Note: every value here is a machine-learned estimate of the named method's result; none was calculated or measured. Some random noise has been added.

When one Co atom in an interstitial position located at the SiGe(110)/K boundary (remark: an idealized interface) is treated with surrogate r2SCAN, the dopant segregation energy is -1.35 eV.
For reference, the surrogate r2SCAN segregation energy (energy change on moving the dopant from inside the semiconductor to its most stable interface site) for Ti3Au on Ge(110) with Al at an interstitial site at the interface (remark: an idealized interface) is about -2.9 eV.
Surrogate r2SCAN predicts the segregation energy per atom (most stable interface position minus a position inside the semiconductor) for interstitial S at the interface between Ti2AlN (MAX phase) and Si(001) (remark: an idealized interface) to be -2.1 eV.
For the segregation energy per dopant atom for In at a site normally held by Si in the interfacial region of amorphous HfSiO4/Si(001) (remark: an idealized interface; a learned potential made the glass), the surrogate r2SCAN value is -0.1 eV.
With exchange and correlation described by surrogate r2SCAN, the segregation energy (energy change on moving the dopant from inside the semiconductor to its most stable interface site) for an interface between Ta and Si(110) containing interstitial F (remark: an idealized interface) is -1.08 eV.
If surrogate r2SCAN is used for the Ge_Si substitutional defect located at the Si(001)/amorphous Sc0.9Hf0.1O1.55 boundary (remark: an idealized interface; a learned potential made the glass), the resulting segregation energy (energy change on moving the dopant from inside the semiconductor to its most stable interface site) is -0.6 eV.
Our surrogate r2SCAN estimate of the interfacial dopant segregation energy for interstitial Ta at the interface between amorphous Dy2O3 and SiGe(001) (remark: an idealized interface; a learned potential made the glass) is -7.40 eV.
Evaluating the interface segregation energy (referenced to the dopant inside the semiconductor, negative if the best interface site attracts it) for the N_i defect placed at the AuZn-on-Si(110) interface (remark: an idealized interface) with surrogate r2SCAN gives -1.3 eV.
This section concerns the V3Ge/Si(110) heterointerface hosting interstitial C (remark: an idealized interface), whose bulk-to-interface transfer energy (dopant energy at the best interface site minus that in the semiconductor) in surrogate r2SCAN is about -1.8 eV.
